Approximate values: calculated results with some random noise added.

For rhombohedral LaAlO3(11-20) on top of rhombohedral GeTe(11-20), approximate r2SCAN+rVV10 with HSE06 band edges gives the E_c(LaAlO3) - E_c(GeTe) as 0.9 eV.
For Pca21 HfO2(110) on Fm-3m UN2(110), the E_c(HfO2) - E_c(UN2) expected from approximate r2SCAN+rVV10 with HSE06 band edges is about 3.07 eV.
If approximate r2SCAN+rVV10 with HSE06 band edges is used for PbSe(100) on top of BiOCl(001), the resulting E_c(PbSe) - E_c(BiOCl) is about 0.50 eV.
System: SiO2(110) (I-42d) on top of ZrSe3(001); functional: approximate r2SCAN+rVV10 with HSE06 band edges; E_c(SiO2) - E_c(ZrSe3): about 3.94 eV.
For the E_c(CdP2) - E_c(BeO) of Pna21 CdP2(100) on P63mc BeO(10-10), approximate r2SCAN+rVV10 with HSE06 band edges yields -3.88 eV.
The approximate r2SCAN+rVV10 with HSE06 band edges E_c(Dy2O2Te) - E_c(TiO2) for I4/mmm Dy2O2Te(101) on P42/mnm TiO2(110) (remark: 4f levels left out) is 1.01 eV.
When Fm-3m NaI(110) on I-42m Ag2ZnSnS4(110) is treated with approximate r2SCAN+rVV10 with HSE06 band edges, the E_c(NaI) - E_c(Ag2ZnSnS4) is about 2.63 eV.
The E_c(AgYTe2) - E_c(GeO2) for AgYTe2(001) on top of trigonal GeO2(10-11), according to approximate r2SCAN+rVV10 with HSE06 band edges, is about -0.13 eV.
Result for Fm-3m LiBr(110) on C2/c Nb2O5(100), approximate r2SCAN+rVV10 with HSE06 band edges level, E_c(LiBr) - E_c(Nb2O5): about 3.94 eV.
In the case of Cmm2 V2MoO8(010) on Pnma Sn2S3(101), the E_c(V2MoO8) - E_c(Sn2S3) from approximate r2SCAN+rVV10 with HSE06 band edges is about -0.86 eV.
For the E_c(PbTiO3) - E_c(MoS2) for tetragonal PbTiO3(100) on top of rhombohedral MoS2(0001), the approximate r2SCAN+rVV10 with HSE06 band edges value is 1.46 eV.
The approximate r2SCAN+rVV10 with HSE06 band edges functional places the E_c(Si) - E_c(HfS2) for Si(110) on top of HfS2(0001) at 0.07 eV.
Checked the approximate r2SCAN+rVV10 with HSE06 band edges E_c(AlGaN2) - E_c(Ba3P4) for AlGaN2(110) [wurtzite (10-10)] on top of Ba3P4(010) and got 1.71 eV.
The predicted E_c(KNbO3) - E_c(RbHoO2) for Amm2 KNbO3(100) on R-3m RbHoO2(0001) (remark: 4f levels left out), using approximate r2SCAN+rVV10 with HSE06 band edges, is -4.0 eV.
In the approximate r2SCAN+rVV10 with HSE06 band edges description of Cs2P3(111) on top of InSe(0001) (P6_3/mmc), the E_c(Cs2P3) - E_c(InSe) is 1.30 eV.
The table lists the approximate r2SCAN+rVV10 with HSE06 band edges E_c(AlInP2) - E_c(ZrO2) for AlInP2(100) [zincblende (110)] on top of cubic ZrO2(110) as 0.13 eV.
Estimated E_c(ScTaO4) - E_c(K2PaF7) for ScTaO4(11-1) on top of K2PaF7(001) (approximate r2SCAN+rVV10 with HSE06 band edges): about 1.39 eV.
For P2/c InTaO4(010) on Ia-3 Sc2O3(100), the approximate r2SCAN+rVV10 with HSE06 band edges E_c(InTaO4) - E_c(Sc2O3) is -0.36 eV.
